Machine-learning estimates for real and hypothetical materials:

| compound | symmetry | theory | result |
|---|---|---|---|
| amorphous Al$_{0.49}$La$_{0.34}$Si$_{0.17}$O$_{1.585}$ | - | an ML model of a learned potential | density ρ 4.17 g/cm3 |
| orthorhombic CsRbP$_{2}$S$_{6}$ | Pmmn | ML-r²SCAN | enthalpy of formation -0.83 eV/atom |